// PtBr2: ML-estimated temperature of fusion is 550 K